At the ML-r²SCAN level, a neutral V(Ca) center in Ca2CuSi3 in P6/mmm (at the Ca-rich extreme) shows an energy of formation of 3.40 eV.
At the ML-r²SCAN level, Th2AgZnSi2 (30-31) in P-6m2 shows a work function Φ of 3.58 eV.
According to ML-r²SCAN, Cr7Ni7SnTe6 in R-3m has an elastic shear modulus of 40.7 GPa.
According to ML-HSE, amorphous Al49Si41La10 oxide (remark: a learned potential made the glass) has a predicted E_gap (incl. tail states) of 5.56 eV.
According to ML-r2SCAN+rVV10 with HSE06 band edges, monoclinic TiO(001) on top of orthorhombic Ag2BaSnSe4(100) (remark: this method failed a lab check) has a barrier height ΦBn of 0.55 eV.
At the ML-r2SCAN, quasi-harmonic to first order level, WRhSi in Pnma shows a mean linear thermal expansion coefficient at 300 K from r2SCAN of 6.6 10⁻⁶/K.
According to ML-r²SCAN, glassy Ge0.25Te0.1Se0.65 (remark: a learned potential made the glass) has a total dielectric constant (electronic + ionic) of 9.1.
At the ML-r2SCAN+rVV10 level, I4/mmm WSi2(110) on P63/mmc Dy(0001) (remark: this method failed a lab check) shows an ideal work of separation of 3.55 J/m2.
According to ML-r²SCAN, Mg2WIn9 (1 1 1) in P4/mmm has a surface formation energy of 0.52 J/m2.
According to ML-r2SCAN+rVV10 with HSE06 band edges, cubic LaZn(111) on top of rhombohedral Sr2NBr(10-14) (remark: this method failed a lab check) has a barrier height ΦBn of 0.77 eV.
At the ML-HSE level, SrZr(NO4)2 in C2/m shows an ε_inf of 2.72.
According to ML-r2SCAN+rVV10, glassy Na0.57Zr0.43O1.15 (remark: a learned potential made the glass) has a material density of 4.00 g/cm³.
According to ML-r2SCAN+rVV10, a stack of two Ta2NiSe6 monolayers (remark: this method failed a lab check) has a W_sep of 0.336 J/m2.
At the ML-DD-RSH-CAM level, Al on Ti's site in TiO2 in Pbcn (remark: further charges may be stable) shows a (0/-1) CTL above the VBM of 1.27 eV.
At the ML-HSE level, Rb3LuSb2O6 in P-3m1 shows a predicted bandgap energy of 3.81 eV.
At the ML-r2SCAN+rVV10 with HSE06 band edges level, the cubic Xe(110)/cubic GaP(110) heterointerface shows a VBO (Xe relative to GaP) of -2.60 eV.